Machine-learning estimates, not calculations

| Compound | Method | Remark | Result |
|---|---|---|---|
| B20 PdGa(100)/B1 KI(100) interface | ML-estimated r2SCAN+rVV10 | this method failed a lab check: work of separation | work of separation per unit area 0.6 J m-2 |
| rutile RuO2(100)/cubic LaMg2(110) interface | ML-estimated r2SCAN+rVV10 | - | work of separation per unit area 4.9 J m-2 |
| orthorhombic RuGa2(001)/cubic Ge(111) interface | ML-estimated r2SCAN+rVV10 | - | work of separation per unit area 2.1 J m-2 |
| P42/mnm CrO2(101) on Fm-3m Pt(100) | ML-estimated r2SCAN+rVV10 | - | work of separation per unit area 2 J m-2 |
| cubic TiIr3(111)/trigonal La2O2Se(0001) interface | ML-estimated r2SCAN+rVV10 | this method failed a lab check: work of separation | work of separation per unit area 1.5 J m-2 |
| trigonal CaMg2Bi2(10-11)/foordite SnNb2O6(100) interface | ML-estimated r2SCAN+rVV10 | - | work of separation per unit area 0.6 J m-2 |
| La(111) on W-ended W2B(001) (CuAl2 structure) | ML-estimated r2SCAN+rVV10 | this method has passed no lab check, and failed one on pairs that react | interface separation energy 3.2 J m-2 |
| cubic Ca3SnO(110)/rhombohedral Ba2NF(10-14) interface | ML-estimated r2SCAN+rVV10 | - | work of separation per unit area 0.9 J m-2 |